Surrogate-model predictions (not simulated directly).

ML-r2SCAN+rVV10 run on Y3Zr4Te24Mo8 in P63/mmc, No. 194 finished: shear modulus = 27.2 GPa
ML-r2SCAN+rVV10 with HSE06 band edges run on Al2Sr3As4 in C2/c, No. 15, Ga replacing Al (remark: further charges may be stable) finished: transition level above valence band (+1/0) = 0.01 eV
ML-r²SCAN run on Ga5RhSc6(110) surface in Cmmm, No. 65 finished: surface energy = 1.39 J/m2
ML-BEEF-vdW, on RPBE's structures run on Mo6SnS8(100) surface in P-1, No. 2 finished: adsorption energy of CO by BEEF-vdW = -0.94 eV
ML-r2SCAN+rVV10 run on NiSi2(110)–1L-α-In2Se3 (tetrahedral In down) interface finished: unrelaxed work of separation = 0.33 J/m²
ML-r²SCAN run on La3Sn5 in Cmcm, (221) surface finished: work function = 3.54 eV
ML-r2SCAN+rVV10 with HSE06 band edges run on orthorhombic HfSi(001)/cubic CaO(100) contact (remark: this method failed a lab check) finished: electron barrier = 1.58 eV
ML-r²SCAN run on RhLaGeSi in P21/m, No. 11, neutral vacancy on the Si sublattice, silicon chemical potential at its upper limit finished: defect formation energy = 1.78 eV
ML-r2SCAN+rVV10 with HSE06 band edges run on Ni(111)/baryte-structured BaSO4(100) finished: electron barrier = 3.33 eV
ML-r2SCAN+rVV10 run on AlCo3Mg2S8 in R-3m, No. 166, neutral vacancy on the Al sublattice, aluminum chemical potential at its upper limit finished: defect formation energy = 6.04 eV
ML-r2SCAN with HSE06's shift run on amorphous Si80Zn17B3 oxide (remark: a learned potential made the glass; this method failed a lab check) finished: estimated Tauc gap = 5.42 eV
ML-r2SCAN+rVV10 with HSE06 band edges run on W(100)–1L-Bi2Te3 interface (remark: this method failed a lab check) finished: electron barrier = -0.59 eV
ML-r²SCAN run on Y5HfN4 in P42/mmc finished: energy of formation = -1.52 eV/atom
ML-r2SCAN with HSE06 band edges run on cadmium metavanadate in C2/m, No. 12, interstitial H atom, at the allowed chemical potentials that minimize its formation energy (remark: further charges may be stable) finished: formation energy with Fermi level in mid gap = -0.25 eV
ML-r²SCAN run on Mo3Ni in Pm-3n finished: phonon-limited resistivity at 300 K = 42.3 μΩ cm
ML-r2SCAN+rVV10 with HSE06 band edges run on monolayer Sb2Te3 on Cd(0001) (remark: this method failed a lab check) finished: electron barrier = -0.31 eV